Machine-learning estimates, not calculations

When tetragonal TaO2(110) grown on cubic PrH2(111) is calculated with ML-estimated r2SCAN+rVV10, the work of separation (WoS) is 1.99 J/m2.
We ran ML-estimated r2SCAN+rVV10 on Pa-3 RuTe2(100) on I-42m Cu2CdGeTe4(001) and found that its work of separation (WoS) is 0.73 J/m2.